- PdGe (Amm2, #38): ML-r2SCAN vibrational Helmholtz energy A_vib at 600 K -177 meV/atom
- Sc2HfS5 (Pnma, #62): ML-r2SCAN vibrational Helmholtz energy A_vib at 600 K -113 meV/atom
- Mg2ScTaO6 (P1, #1): ML-r2SCAN+rVV10 vibrational Helmholtz energy A_vib at 600 K -26 meV/atom
- K2Na7P3O9 (P-1, #2): ML-r2SCAN vibrational Helmholtz energy A_vib at 600 K -79 meV/atom